These notes report only estimates from a machine-learned model of what the named methods would give, not calculations or measurements. Some random noise has been added.

According to ML-r2SCAN+rVV10, the work of adhesion (energy per area to part the interface into relaxed surfaces, leaving the impurity where the energy is lower) for Sn(100) in contact with Fe2P-type Pd2Si(10-11) across an interface containing a sheet density of 5.5e14 B atoms per cm² (remark: this method has passed no lab check, and failed one on pairs that react) equals 1.3 J/m2.
In this work, the relaxed work of adhesion for CrB-type TaB(111) coated with NiAl(110), with 9.0 atoms/nm² of O at the boundary (remark: this method has passed no lab check, and failed one on pairs that react) at the ML-r2SCAN+rVV10 level is 1.61 J/m².
Estimated relaxed separation work for a layer of Sn(100) on a substrate of delafossite-type PdCoO2(01-12) with 6.8 B atoms per square nanometre sandwiched between them (remark: not checked against measurements) (ML-r2SCAN): about 0.67 J/m².
With ML-r2SCAN+rVV10, the relaxed film-substrate work of separation for the interface between Nb(110) and scheelite-type LiYF4(101) containing 0.92 ML of Al (remark: this method failed a lab check: a work of adhesion's change between two substrates) is 0.9 J/m².
The entry for CuPd(110) on tugarinovite-type WO2(100) with F at a dose of 5.4e14 cm^-2 where the two meet (remark: this method has passed no lab check, and failed one on pairs that react) records the ML-r2SCAN+rVV10 interfacial work of separation (both surfaces relaxed, impurity retained by the one that binds it more strongly) as 0.4 J/m².
This section concerns V(110) in contact with Hf-ended orthorhombic perovskite-type SrHfO3(101) across an interface containing 1.3e15 F atoms per square centimetre (remark: not checked against measurements), whose work of separation (relaxed, with the impurity staying on whichever surface gives the lower energy) in ML-r2SCAN is 0.7 J/m2.
If ML-r2SCAN+rVV10 is used for the Bi(0001)/rhombohedral oxyfluoride-type YOF(0001) interface after the addition of 2.7e14 F atoms per square centimetre (remark: this method failed a lab check: a work of adhesion's change between two substrates), the resulting work of separation (relaxed, with the impurity staying on whichever surface gives the lower energy) is 0.5 J/m2.
With the ML-r2SCAN+rVV10 functional, the relaxed separation work for the Ir(111)/BaO-ended cubic perovskite-type BaSnO3(001) interface after the addition of O at 1/4 monolayer coverage (remark: this method failed a lab check: a work of adhesion's change between two substrates) works out to about 0.8 J/m².
If you need the relaxed work of separation (impurity left on the energetically preferred surface) for the Rh(111)/Ta-ended TaN(0001) (tungsten carbide structure) stack with a sheet density of 3.8e14 O atoms per cm² between the layers (remark: not checked against measurements), ML-r2SCAN gives 3.71 J/m².
The value we adopt for the ML-r2SCAN+rVV10 work of separation (relaxed, with the impurity staying on whichever surface gives the lower energy) of the In(101)/Hf-ended orthorhombic perovskite-type SrHfO3(101) interface after the addition of 1.14 ML of Cl (remark: this method failed a lab check: a work of adhesion's change between two substrates) is 0.8 J/m².
Method: ML-r2SCAN+rVV10; property: interfacial work of separation (both surfaces relaxed, impurity retained by the one that binds it more strongly); structure: Cu(111) in contact with Li2SiO3(100) (lithium metasilicate structure) across an interface containing 8.1e14 B atoms per square centimetre (remark: this method failed a lab check: a work of adhesion's change between two substrates); value: 0.8 J/m2.
Entry for the RuAl(110)-on-W-ended tungsten carbide-type WC(0001) interface carrying 10.3 Si atoms per square nanometre (remark: not checked against measurements): ML-r2SCAN relaxed film-substrate work of separation = 3.8 J/m2.
Using ML-r2SCAN+rVV10, we find that the interfacial work of separation for Ir(111) deposited over 2.4e14 atoms/cm² of O on quartz-type GeO2(0001) (remark: this method failed a lab check: a work of adhesion's change between two substrates) is 0.26 J/m2.
Turning to ruthenium diboride-type RuB2(210) coated with Sn(100), with Cl at a coverage of 0.92 ML at the boundary (remark: this method has passed no lab check, and failed one on pairs that react), the ML-r2SCAN+rVV10 interfacial work of separation amounts to 0.4 J/m2.
Note on Mo(110) on LaScO3(010) (orthorhombic perovskite structure) with N impurities at 1.4e15 cm⁻² trapped beneath the film (remark: this method failed a lab check: a work of adhesion's change between two substrates): work of separation with ML-r2SCAN+rVV10 is about 1.06 J/m2.
The value we adopt for the ML-r2SCAN+rVV10 work of separation of Co(0001) deposited over 11.6 atoms/nm² of B on N-ended MoN(11-20) (δ-MoN structure) (remark: this method has passed no lab check, and failed one on pairs that react) is 2.4 J/m².
For CuAu(101) on rock salt-type TaC(001) with Zr at an areal density of 5.0 nm^-2 where the two meet (remark: not checked against measurements), ML-r2SCAN gives the relaxed work of separation as 1.86 J/m2.
